| crystal | symmetry | functional | largest clamped film e31f [C/m²] |
|---|---|---|---|
| triclinic VP2O7 | P1 | ML-r2SCAN | 0.6 |
| tetragonal Li2MnSnS4 | I-4 | ML-r²SCAN and HSE06 | 0.26 |
| tetragonal Li4Zn7Sn2S13 | P-4m2 | ML-r²SCAN+rVV10 and r²SCAN | 0.17 |
| Y2AsN | I-42d | ML-r2SCAN | 0.8 |
| Ca4ScAl2InO10 | Ima2 | ML-r2SCAN | 0.7 |
| Mg4Bi6O13 | Amm2 | ML-r2SCAN | 1.0 |
| monoclinic CaAgAuGeSe4 | C2 | ML-r²SCAN+rVV10 and r²SCAN | 1.1 |
| monoclinic MnFe3Se4 | Cm | ML-r²SCAN+U and HSE06 | 0.16 |
| monoclinic BaCa(PO4)F | Cc | ML-r2SCAN | 0.32 |
| Al2Ga7CuSn2P12 | F-43m | ML-r2SCAN | 0.10 |
| orthorhombic ordered AlCd0.5Hg1.5CuS4 | Pmn2_1 | ML-r2SCAN | 0.6 |
| BaP4O10 | Cm | ML-r²SCAN+U and HSE06 | 0.32 |
| monoclinic NaMg(CO3)(OH) | Pc | ML-r2SCAN | 0.7 |
| Na3MnCrO8 | R3m | ML-r2SCAN | 0.11 |
| orthorhombic SrCuF4 | Cmc2_1 | ML-r2SCAN | 1.0 |
| hexagonal Na3Ba3AlSb4 | P6_3mc | ML-r²SCAN+rVV10 and r²SCAN | 0.29 |
| orthorhombic Sb3AlSe6 | Cmc2_1 | ML-r²SCAN+rVV10 and r²SCAN | 0.9 |
| triclinic Tl4Sn3O12 | P1 | ML-r2SCAN | 0.6 |
| CdHg4S5 | P3m1 | ML-r2SCAN | 0.6 |
| triclinic Y4MnOSe6 | P1 | ML-r²SCAN and HSE06 | 0.6 |
| rhombohedral ordered In0.875Al0.125P | R3 | ML-r2SCAN | 0.05 |
| rhombohedral Mg2TaMoO6 | R3 | ML-r²SCAN+U and HSE06 | 0.9 |
| BaCdZn2F8 | I-4 | ML-r2SCAN | 0.7 |
| GaBiO3 | R3c | ML-r2SCAN | 8 |
| hexagonal Na3Ca3AlAs4 | P6_3mc | ML-r²SCAN+rVV10 and r²SCAN | 0.4 |
| tetragonal GdFeO4 | I4_122 | ML-r²SCAN+U and HSE06 | 0.14 |
| orthorhombic Na4AlCo3F16 | P2_12_12_1 | ML-r²SCAN+rVV10 and r²SCAN | 0.09 |
| Mn8Cd4SnGe3O24 | C2221 | ML-r²SCAN+U and HSE06 | 0.22 |
| orthorhombic Na9Co2O7 | Pca2_1 | ML-r²SCAN+U and HSE06 | 0.20 |
| tetragonal CaAu2F8 | I422 | ML-r2SCAN | 0.018 |
| rhombohedral Li4Sb3NbO12 | R3 | ML-r2SCAN | 1.1 |
| Ba5Ra5Ru4O20 | C2221 | ML-r²SCAN and HSE06 | 0.15 |